{"formula": "Lu3Si5 on O-terminated diamond(110)", "xc": "ML-r2SCAN", "interfacial energy per unit area (γ_int) [J m⁻²]": -3.5}
{"formula": "CaMg3Fe4O6F18", "sg": "P21", "xc": "ML-r²SCAN+U", "remark": "without LO-TO splitting", "maximum zone-center phonon frequency (no LO-TO splitting) [1/cm]": 1377}
{"formula": "Ta2WNi9", "sg": "I4/mmm", "xc": "ML-r2SCAN", "remark": "without LO-TO splitting", "maximum zone-center phonon frequency (no LO-TO splitting) [1/cm]": 281}
{"formula": "Al4Si3O12", "sg": "Pnma", "xc": "ML-r2SCAN", "predicted band gap Eg [eV]": 5.7}
{"formula": "Ba(SSiP)Cl·H2O", "sg": "Pnma", "xc": "ML-r²SCAN+rVV10", "hole mass [m0]": 1.7}
{"formula": "ScHf2N", "sg": "P21/m", "case": "(100) surface", "xc": "ML-r2SCAN", "γ_surf [J m⁻²]": 1.7}
{"formula": "Ca3CuMo12", "sg": "R-3m", "xc": "ML-r2SCAN", "predicted band gap Eg [eV]": 0.0}
{"formula": "Ba2La2O5", "sg": "P-3m1", "case": "(10-10) facet", "xc": "ML-r2SCAN", "γ_surf [J m⁻²]": 0.8}
{"formula": "β-Al0.5Ga1.5O3/β-Al1.25In0.25Ga0.5O3 on β-Al1.25In0.25Ga0.5O3(001)", "xc": "an ML model of a dielectric-dependent hybrid+SOC", "remark": "this method failed a lab check", "conduction-band edge of β-Al1.25In0.25Ga0.5O3 above that of β-Al0.5Ga1.5O3 [eV]": 0.3}
{"formula": "junction between In0.0625Al0.9375As0.6875Sb0.3125 and Cd0.0625Mg0.9375S0.125Te0.875 grown on GaAs(001)", "xc": "ML-HSE06+SOC", "remark": "this method failed a lab check", "conduction-band edge of Cd0.0625Mg0.9375S0.125Te0.875 above that of In0.0625Al0.9375As0.6875Sb0.3125 [eV]": 0.1}
{"formula": "SrCu2GeS4", "sg": "P3221", "case": "Cu on the Ge site (Cu_{Ge})", "xc": "ML-r²SCAN with HSE06 band edges", "remark": "further charges may be stable", "(0/-1) level relative to the valence band maximum [eV]": 0.8}
{"formula": "Ga3MoO6", "sg": "R-3", "case": "Mo_Ga + Ga_Mo antisite pair, charge: 0", "xc": "ML-r²SCAN+U", "close anti-site pair energy [eV]": 0.7}
{"formula": "Sr2MnO4", "sg": "I41/acd", "case": "interstitial Sr (Sr_{i}) diffusion, ion charge: 2, path: the easiest", "xc": "ML-r²SCAN+U on a learned potential's paths", "diffusion barrier [eV]": 1.0}
{"formula": "glassy In2O3/Ga2O3/ZrO2-doped ZnO (6.8 mol% In2O3, 6.8 mol% Ga2O3 and 5.7 mol% ZrO2)", "xc": "ML-r2SCAN", "remark": "a learned potential made the glass", "static dielectric constant ε0": 14}
{"formula": "Ba0.5Ca0.5TiO3/CaSnO3 on SrTiO3(001)", "xc": "an ML model of a dielectric-dependent hybrid+SOC", "remark": "this method failed a lab check", "conduction-band edge of CaSnO3 above that of Ba0.5Ca0.5TiO3 [eV]": 0.8}
{"formula": "junction between Al0.75Ga0.25P and Zn0.6875Cd0.3125Se0.25Te0.75 grown on InP(001)", "xc": "ML-HSE06+SOC", "remark": "this method failed a lab check", "valence-band edge of Al0.75Ga0.25P above that of Zn0.6875Cd0.3125Se0.25Te0.75 [eV]": -0.4}
{"formula": "AgTa in contact with a-Al2O3", "xc": "ML-r2SCAN", "remark": "a learned potential made the glass", "work of separation with slabs frozen at the interface geometry [J m⁻²]": 0.8}
{"formula": "Pb(111) on YF3(001) (β-YF3 structure)", "xc": "ML-r²SCAN+rVV10 with HSE06 band edges", "n-type Schottky barrier height [eV]": 4.2}
{"formula": "glassy Y2O3-SiO2-La2O3 (30.1 mol% Y2O3 and 9.8 mol% La2O3, balance SiO2)", "xc": "ML-r²SCAN+rVV10", "remark": "a learned potential made the glass", "modulus of elasticity [GPa]": 91}
{"formula": "Ta2Ni3Ag2Pd8", "sg": "P63/mmc", "xc": "ML-r2SCAN", "predicted band gap Eg [eV]": 0.0}
{"formula": "LiNi3(PO4)2", "sg": "P-1", "xc": "ML-r²SCAN+U", "ΔEf [eV per atom]": -2.0}
{"formula": "ThZrNbB3Au4", "sg": "P-1", "xc": "ML-r2SCAN", "shear modulus μ [GPa]": 62}
{"formula": "ZrIrGa", "sg": "Pnma", "xc": "ML-r2SCAN", "predicted band gap Eg [eV]": 0.0}
{"formula": "Tm3Mn6Cr3Ge8", "sg": "I4mm", "xc": "ML-r2SCAN", "shear modulus μ [GPa]": 55}
{"formula": "VRu2B", "sg": "P21/m", "xc": "ML-r2SCAN", "plasma energy [eV]": 2.8}
{"formula": "crystalline Pt3Ru in contact with a-Al2O3", "xc": "ML-r2SCAN", "remark": "a learned potential made the glass", "work of separation with slabs frozen at the interface geometry [J m⁻²]": 1.3}
{"formula": "glassy SiO2-TiO2-Al2O3-ZnO (37 mol% TiO2, 9.8 mol% ZnO and 8.7 mol% Al2O3, balance SiO2)", "xc": "ML-r²SCAN+rVV10", "remark": "a learned potential made the glass", "modulus of elasticity [GPa]": 83}
{"formula": "glassy Se52Te26As22", "xc": "an ML model of a learned potential", "mass density [g/cm3]": 4.7}
{"formula": "Ni3Y4", "sg": "P-1", "xc": "ML-r2SCAN", "predicted band gap Eg [eV]": 0.0}
{"formula": "Zr2O3(PoO3)", "sg": "P21", "xc": "ML-r2SCAN", "electronic contribution to the dielectric constant": 5.2}
{"formula": "WS3", "sg": "P21/m", "case": "(10-1) facet", "xc": "ML-r²SCAN+rVV10", "γ_surf [J m⁻²]": 0.2}
{"formula": "antiferroelectric PbZrO3(001)/orthorhombic PtGeSe(010)", "xc": "ML-r²SCAN+rVV10 with HSE06 band edges", "valence-band edge of PbZrO3 above that of PtGeSe [eV]": -0.4}